Ag₂Zn₃Cl₈ in #12, vacant Cl site (VCl), under the most favorable growth conditions for the defect by ML-r2SCAN with HSE06 band edges (remark: further charges may be stable) => formation energy (E_F = E_g/2) 1.4 eV
Mg₅Te₆ in #12, (131) face, from the bulk band edges by ML-HSE06 => VBM depth below vacuum 5.2 eV